| compound | functional | remark | result |
|---|---|---|---|
| amorphous Te24As20Se56 | ML-HSE | a learned potential made the glass | predicted gap without tail states 1.78 eV |
| amorphous Al79Y10Si6Sc5 oxide | ML-HSE | a learned potential made the glass | predicted gap with tail states 5.35 eV |
| amorphous silicon-antimony-tellurium (15 at.% Si, 22 at.% Sb and 63 at.% Te) | ML-HSE | a learned potential made the glass | predicted gap without tail states 1.50 eV |
| amorphous Si7Al3Sb4Te86 | ML-r2SCAN+D3 | a learned potential made the glass | predicted gap without tail states 0.94 eV |
| amorphous Se53Ta28Mg11Ti8 oxide | ML-HSE | a learned potential made the glass | predicted gap with tail states 4.22 eV |
| amorphous germanium-arsenic-selenium (14 at.% Ge, 12 at.% As and 74 at.% Se) | ML-HSE | a learned potential made the glass | predicted gap without tail states 2.33 eV |
| amorphous As19Si18Se63 | ML-r2SCAN+D3 | a learned potential made the glass | predicted gap without tail states 2.05 eV |
| amorphous Ta-doped SiO2 (18 cation % Ta) | ML-HSE | a learned potential made the glass | predicted gap with tail states 5.56 eV |
| amorphous Mg34.5Si12.7O38.5N14.3 | ML-HSE | a learned potential made the glass | predicted gap with tail states 3.68 eV |
| amorphous Ge13Si8Ga8Se71 | ML-r2SCAN+D3 | a learned potential made the glass | predicted gap without tail states 1.70 eV |
| amorphous silicon-sulfur (16 at.% Si and 84 at.% S) | ML-HSE | a learned potential made the glass | predicted gap without tail states 3.48 eV |
| amorphous Sc-Al-Si-Ti-O (cation ratio Sc:Al:Si:Ti = 36:30:28:6) | ML-HSE | a learned potential made the glass | predicted gap with tail states 4.91 eV |